RhHf on amorphous Al2O3 / ML-r2SCAN meta-GGA (remark: a learned potential made the glass) / unrelaxed work of separation 2.9 J/m²
TiSi$_3$ gate on a-Al$_2$O$_3$, with 4.5 O/nm² at the interface / ML-r2SCAN meta-GGA (remark: a learned potential made the glass) / unrelaxed work of separation 2.4 J/m²